Surrogate-model predictions

P-3m1 Sc2C(01-11) on Fd-3m ScNi2(111) was studied in ML-estimated r2SCAN+rVV10, where its work of separation (WoS) equals 3.2 J/m^2.